Formula & Symmetry & Case & Method & Remark & Result \\
\hline
Mg3Sb on a HfO2 substrate & - & - & ML-DFT-r2SCAN & a learned potential made the glass & unrelaxed interfacial separation energy per unit area 1.95 J/m^2 \\
amorphous Fe70Al18Mo12 oxide & - & - & ML-DFT-r2SCAN & a learned potential made the glass & DC dielectric constant 14.3 \\
Ga2O3 & No. 167 & Ge_{Ga} center & ML-r2SCAN with HSE06 band edges & further charges may be stable & (+/0) donor level above the valence band 4.59 eV \\
interface between W(110) and rock salt-type SrO(001) & - & - & ML-r2SCAN+rVV10 with HSE06 band edges & - & Schottky barrier to the conduction band 1.49 eV \\
ZnSnO3 & R-3 & P on Sn's site & ML-DD-RSH-CAM & further charges may be stable & (+/0) donor level above the valence band 4.68 eV \\
Cu & - & dilute Ru impurity & ML-DFT-r2SCAN & - & solution enthalpy referenced to the pure solute element 1.06 eV \\
LuInTeO6 & No. 150 & - & ML-r2SCAN+rVV10 & - & estimated energy band gap 3.09 eV \\
KTaO3/LaScO3 on KTa0.75Sb0.25O3(001) & - & - & an ML model of a dielectric-dependent hybrid with spin–orbit coupling & this method failed a lab check & hole barrier from KTaO3 into LaScO3 -0.11 eV \\